# Neural-network predictions

| Compound | Symmetry | Functional | Result |
|---|---|---|---|
| orthorhombic Y8Ti3Si9Pd3Rh | Fmmm, No. 69 | ML-r²SCAN | Poisson ratio 0.257 |
| orthorhombic Ba2Sn7Sb7P8 | Amm2, No. 38 | ML-r2SCAN+rVV10 | daylight through a 10 nm film 19.9 % |